Machine-learning estimates for known or invented materials (not calculations)

compound  symmetry  case  method  remark  result
Ga4As3P  P-43m  Si on Ga's site  ML-DFT-HSE06  further charges may be stable  (+/0) donor level above the valence band 1.66 eV
amorphous Zr$_{26.6}$Mg$_{15.6}$O$_{35.8}$N$_{22}$  -  -  ML-r2SCAN with HSE06's shift  a learned potential made the glass; this method failed a lab check  estimated E$_{Tauc}$ 3.37 eV
SrSiGeWO$_{8}$ (12$\bar{1}$) surface  P2$_{1}$/c, no. 14  -  ML-DFT-r2SCAN  -  ionisation energy 7.18 eV
Sc6VMoAs2Au2S8  P4/nmm  -  ML-DFT-r2SCAN  -  B$_{0}$ 95 GPa
stannite-type CuZn$_{2}$GaS$_{4}$  -  substitutional N on the S site (N$_\text{S}$)  ML-DD-RSH-CAM  further charges may be stable  (0/-) acceptor level above the valence band 1.69 eV
amorphous B$_{18.8}$Na$_{18.4}$Si$_{11.1}$O$_{35.7}$N$_{16}$  -  -  ML-r2SCAN+rVV10  a learned potential made the glass  ρ 2.32 g/cm^3
Nb$_{3}$Ge (110)/HfSiO$_{4}$ (101)  -  -  ML-r2SCAN+rVV10 with HSE06 band edges  this method failed a lab check  Schottky barrier Φ$_{n}$ 2.76 eV
Zr$_{15}$V$_{2}$Hg$_{7}$O$_{34}$  Imm2, no. 44  single Zr ↔ Hg site swap, charge: 0  ML-r2SCAN+U  -  formation energy of a pair of neighbouring anti-site defects 2.76 eV
BaPdSe  P213  Pd on Ba's site, in the growth that favours it most  ML-r2SCAN with HSE06 band edges  further charges may be stable  formation energy ΔE$_{f}$ with the Fermi level at the center of the bandgap 1.73 eV
K2MgHf2Te6  C2/m  -  ML-r2SCAN+rVV10  -  B$_{0}$ 27.7 GPa
CaF$_{2}$ (110)/NaBiO$_{3}$ (0001)  -  -  ML-r2SCAN+rVV10 with HSE06 band edges  -  valence band discontinuity ΔE$_{v}$ (positive if higher in the film) -1.37 eV
Ag$_{2}$InGaO$_{4}$  P$\bar{3}$m1, no. 164  H at an interstitial site (H$_\text{i}$)  ML-DFT-HSE06  further charges may be stable  (+/0) donor level above the valence band 1.72 eV
La2BiAsO6  Cmc21  -  ML-DFT-r2SCAN  -  hole effective mass 4.0 m_e
Rb$_{10}$Ni$_{6}$Ag$_{3}$MoF$_{31}$  P$\bar{3}$, no. 147  -  ML-DFT-HSE06  -  estimated bandgap 2.01 eV
BaGe$_{2}$Te$_{4}$  I422, no. 97  -  ML-r2SCAN+rVV10  -  plasma frequency 2.12 eV
CdVTe2  P-4m2  Te migration by the interstitial mechanism, path: the easiest  ML-HSE06 on a learned potential's paths  -  activation energy for migration 0.28 eV